Predictions of a model fitted to DFT for real and hypothetical materials:

La7Ga(AsO4)8 (space group I-42m, tetragonal), neutral oxygen vacancy defect, O-rich growth conditions / ML-r²SCAN / formation energy 2.14 eV
CdSc4Si(AsO4)6 (space group Imm2), neutral O vacancy, O-rich / ML-r²SCAN / formation energy 1.91 eV
W4O9 (space group R-3), neutral W vacancy, W-rich / ML-r2SCAN+rVV10 / formation energy 3.27 eV
HfGaFe2Pd2 (space group I-43m, cubic), neutral iron vacancy defect, Fe-rich growth conditions / ML-r²SCAN / formation energy 0.56 eV
Cu3ScO6 (space group Cmmm), neutral Cu vacancy, Cu-rich / ML-r²SCAN / formation energy 3.80 eV
Zn3Co8 (space group P-4m2, tetragonal), neutral zinc vacancy defect, Zn-rich growth conditions / ML-r²SCAN / formation energy 1.38 eV
CaCN2 (space group Pnnm, orthorhombic), neutral nitrogen vacancy defect, N-rich growth conditions / ML-r²SCAN / formation energy 3.77 eV
Pd2TeRuO8 (space group P1, triclinic), neutral oxygen vacancy defect, O-rich growth conditions / ML-r²SCAN / formation energy 1.71 eV